MgPdY6 (I4/mmm, no. 139) | ML-r²SCAN | predicted band gap 0.00 eV
RbPt4Si4(130) surface (I4/m, no. 87) | ML-r²SCAN | surface energy 1.01 J/m²
C13H18N2O5 (Fmmm, no. 69) | ML-r2SCAN+rVV10 | hole mass 6.6 m_e
HfO2 with a LaPt metal gate | ML-r²SCAN (remark: a learned potential made the glass; this method failed a lab check) | effective work function 3.39 eV
zirconium tantalum titanium oxide glass (Ta/(Zr+Ta+Ti) = 0.35, Ti/(Zr+Ta+Ti) = 0.3) | ML-r2SCAN+rVV10 (remark: a learned potential made the glass) | formation energy -3.31 eV/atom
CdY2O4 (I41/amd, no. 141) | ML-r2SCAN+U | bulk modulus 131 GPa
In0.5625Ga0.4375As/InP on In0.375Al0.625As(001) | ML-HSE06+SOC (remark: this method failed a lab check) | hole barrier from the first layer into the second 0.47 eV
ZnRh2Ga5 (Immm, no. 71) | ML-r²SCAN | plasma frequency 4.99 eV
SrLaGa3Se7 (Cmm2, no. 35), Ga vacancy | ML-r2SCAN with HSE06 band edges (remark: further charges may be stable) | transition level above valence band (+1/0) 0.81 eV
LaCuSb2 (P4/nmm) | ML-r²SCAN | energy of formation -0.83 eV per atom
amorphous In63Si20Ga17 oxide | ML-r2SCAN+rVV10 (remark: a learned potential made the glass) | Young's modulus 99 GPa
strontium cobalt tungstate (P-1, no. 2) | ML-r2SCAN+U and HSE06 | static permittivity 21.1